# Properties predicted by machine learning for materials that may not exist (not simulated directly)

compound	theory	remark	formation energy E$_{f}$ [eV atom⁻¹]
amorphous TiO₂–SiO₂–ZrO₂ (80 mol% TiO₂, 15 mol% SiO₂, 5 mol% ZrO₂)	ML-r2SCAN+rVV10	a learned potential made the glass	-3.25